Surrogate-model predictions

Within surrogate hybrid DFT (HSE06), a pair made of a C-on-O substitution and a Mg-on-Be substitution in wurtzite beryllium oxide (remark: shallow levels aren't counted) is found to have a (-/0) defect level above the top of the valence band of 4.16 eV. A pair made of a F-on-O substitution and a N interstitial defect in quartz (silica) (space group P3221) was studied in ML-estimated hybrid DFT (HSE06), where its binding energy Eb (isolated defects minus complex) for (F_O–N_i)^2- formed from F_O^- + N_i^- equals -0.2 eV. Within estimated DFT (r2SCAN), Nb migration by the vacancy mechanism in SiC (space group P63mc) (4H, on Si's site, paired with a vacancy of Si, charge +3) is found to have a migration barrier of 5.37 eV. Within ML-estimated hybrid DFT (HSE06), a pair made of a Sc-on-La substitution and a Zn-on-La substitution in hexagonal lanthanum oxide (space group P-3m1) (remark: shallow levels aren't counted) is found to have a (3-/-) defect level above the top of the valence band of 4.83 eV. Se on O's site next to interstitial H in HfZrO4 (space group Pc) (an ordered alloy) was studied in ML-hybrid DFT (HSE06) (remark: shallow levels aren't counted), where its (+/3+) defect level above the top of the valence band equals 1.68 eV. Sc on Al's site next to Zn on Al's site in α-Al2O3 (space group R-3c) was studied in ML-estimated hybrid DFT (HSE06), where its binding energy Eb (isolated defects minus complex) for (Sc_Al–Zn_Al)^+ formed from Sc_Al^0 + Zn_Al^+ equals 0.23 eV. A pair made of a Zr-on-Ga substitution and a Co interstitial defect in IGZO (space group P2/m) (alloy with ordered site occupancy) was studied in ML-estimated hybrid DFT (HSE06), where its binding energy Eb (isolated defects minus complex) for (Zr_Ga–Co_i)^2+ formed from Zr_Ga^+ + Co_i^+ equals -0.25 eV. Within surrogate hybrid DFT (HSE06), a pair made of a F interstitial defect and a H interstitial defect in silicon is found to have a binding energy Eb (isolated defects minus complex) for Fermi energy at the valence band edge of -0.03 eV. Within ML-DFT (r2SCAN), Ru diffusing interstitially in cadmium telluride (q=+2) is found to have a migration barrier of 0.84 eV. Within ML-estimated DFT (r2SCAN), vacancy-assisted diffusion of substitutional I on N sites in boron nitride (space group F-43m) (zinc-blende, q=+3) is found to have a migration barrier of 7.12 eV. Within surrogate hybrid DFT (HSE06), Mo on Ca's site next to Ni on Ca's site in CaF2 (space group Fm-3m) is found to have a binding energy Eb (isolated defects minus complex) for (Mo_Ca–Ni_Ca)^3+ formed from Mo_Ca^2+ + Ni_Ca^+ of -0.58 eV. Cl diffusing interstitially in molybdenum disulfide (space group P63/mmc) (bulk 2H, q=-1) was studied in ML-predicted hybrid DFT (HSE06), where its migration barrier equals 0.94 eV.